Estimates from a network trained on simulations for known or invented materials (not calculations)

* H1 Nb1 Sn1(10-10) surface (P-6m2, no. 187): ML-r2SCAN surface energy 1.42 J/m²